Estimates, from a fitted model

# ML-estimated band gap [eV]; ML-estimated melting point [K]; ML-estimated average volume per atom [Å³]; ML-estimated bulk modulus [GPa]
BiCl$_9$N$_3$Nb$_3$ = 2.1 679 24 24.1
cobalt copper selenide (Co$_{0.5}$Cu$_{0.5}$Se) = 0.29 1125 18.1 78
Na$_2$Nd$_2$GeSe$_6$ = 2.2 1159 27 32.3
Nd2Ru3WO12 = 0.70 1631 12.3 156
zirconium titanium sulfide (Zr$_{0.15}$Ti$_{0.85}$S$_3$) = 1.1 1288 18.7 46.5
barium mercury selenide (Ba$_2$HgSe$_3$) = 2.0 1365 32 38.9
NaB$_{0.97}$N$_{0.03}$H$_4$ = 7.3 667 9.7 17.3
La5S14SnTm3 = 2.0 1707 23 75
Cs$_6$AgSn$_3$BrCl$_{18}$ = 3.1 726 31 13.4
Pb$_{0.6}$Mg$_{0.4}$Te$_{0.55}$Se$_{0.35}$S$_{0.1}$ = 0.9 1095 29 38.1
Ge3La4O6Se6 = 2.5 1381 21 63
Ag$_{20}$H$_6$S$_2$N$_2$F$_{12}$ = 2.2 735 14.6 48.9
OsIn$_2$ intermetallic = 0.13 1511 19.1 136
CuGaS$_{1.64}$Se$_{0.36}$ = 2.3 1423 19.2 87
Si$_{0.99}$Zr$_{0.01}$O$_2$ = 8.5 1540 13.2 39.8
samarium rhodium sulfide (SmRhS$_3$) [No. 62] = 1.1 1631 18.5 108
Li$_{0.3}$Na$_{0.7}$AlSnS$_4$ = 2.9 1022 25 24.8
Ga4C3 = 1.6 1389 12.7 141
Na4Ba(SiSe3)2 = 2.9 1128 26 27.7
Ge$_{0.96}$Sn$_{0.04}$H$_2$ [No. 225] = 3.7 345 13.5 13.9
PbHgGeS4 [Ama2] = 2.2 973 24 33.8
cerium boride (CeB$_{66}$) = 1.0 2409 7.7 207
La$_3$Zn$_{12}$Ag$_3$Te$_{14}$Se$_4$ = 1.2 1345 27 45.0
Zn0.1Hg0.9Te = 0.15 912 33 44.1